Neural-network predictions for materials that may not exist.

When intermetallic CaMgCuGa(20-1) surface (C2/m, #12) is calculated with ML-r²SCAN, the surface formation energy is 0.73 J/m^2. When the (131) face of Y6HgS5 (yttrium mercury sulfide) (C2/m, #12) is calculated with ML-r²SCAN, the surface formation energy is 0.73 J/m^2.